Surrogate-model predictions

surrogate r2SCAN+rVV10 run on film of Tc (10-10) [P63/mmc] on Lu (10-10) [P63/mmc] finished: work of interfacial separation = 4.2 J/m^2
surrogate r2SCAN+rVV10 run on film of TiN (100) [Fm-3m] on RbN3 (112) [I4/mcm] (remark: this method failed a lab check: work of separation) finished: work of interfacial separation = 0.7 J/m^2
surrogate r2SCAN+rVV10 run on Co(0001) on SiC(10−10) (4H structure) (remark: this method failed its lab check) finished: work of separation (WoS) = 3.3 J/m^2
surrogate r2SCAN+rVV10 run on film of RbGeI3 (100) [Pm-3m] on CuSbS2 (001) [Pnma] finished: work of interfacial separation = 0.3 J/m^2
surrogate r2SCAN+rVV10 run on film of WN (10-10) [P-6m2] on MnF2 (101) [P42/mnm] (remark: this method failed a lab check: work of separation) finished: work of interfacial separation = 1 J/m^2
surrogate r2SCAN+rVV10 run on Fm-3m Co(100) on R3m InSe(0001) (remark: this method failed a lab check: work of separation) finished: work of interfacial separation = 1.1 J/m^2
surrogate r2SCAN+rVV10 run on film of NaInS2 (10-11) [R-3m] on Bi2O2Te (101) [I4/mmm] finished: work of interfacial separation = 0.6 J/m^2
surrogate r2SCAN+rVV10 run on film of Mo (111) [Im-3m] on Ti2O (0001) [P-3m1] finished: work of interfacial separation = 4.9 J/m^2
surrogate r2SCAN+rVV10 run on Pmmn Cu3Sn(001) on Pm-3m K3OI(100) (remark: this method failed a lab check: work of separation) finished: work of interfacial separation = 1.1 J/m^2
surrogate r2SCAN+rVV10 run on film of CoAl (110) [Pm-3m] on ScS (100) [Fm-3m] finished: work of interfacial separation = 1.8 J/m^2
surrogate r2SCAN+rVV10 run on film of TbAsO4 (100) [I41/amd] on K2S3 (110) [Cmc21] finished: work of interfacial separation = 0.6 J/m^2
surrogate r2SCAN+rVV10 run on P63/mmc MnBi(10-10) on Im-3m Ir3Ge7(100) finished: work of interfacial separation = 1.5 J/m^2
surrogate r2SCAN+rVV10 run on film of Au (111) [Fm-3m] on MgAl2C2 (0001) [P-3m1] (remark: this method failed a lab check: work of separation) finished: work of interfacial separation = 1.7 J/m^2
surrogate r2SCAN+rVV10 run on film of AgInSe2 (103) [I-42d] on MgO2H2 (0001) [P-3m1] finished: work of interfacial separation = 0.2 J/m^2
surrogate r2SCAN+rVV10 run on film of NbB (111) [Cmcm] on TaC (100) [Fm-3m] finished: work of interfacial separation = 3.1 J/m^2
surrogate r2SCAN+rVV10 run on TiN (001) deposited on B-terminated YB2 (0001) (aluminium diboride type) (remark: this method has passed no lab check, and failed one on pairs that react) finished: work of separation (WoS) = 3.3 J/m^2